# Neural-network predictions for known or invented materials (not simulated directly)

With ML-HSE, we obtain for FeLa2O6Y [P21/c] an estimated least direct gap of 4.0 eV.
Calculations on Be2Mn3O8 [R-3m] with ML-HSE yield an estimated least direct gap of 3.2 eV.
Calculations on PbPdTe2O7 [P63/mmc] with ML-HSE yield an estimated least direct gap of 2.6 eV.
With ML-r2SCAN+rVV10, we obtain for Cl5Cs2MgRb [I4/mcm] an estimated least direct gap of 5.4 eV.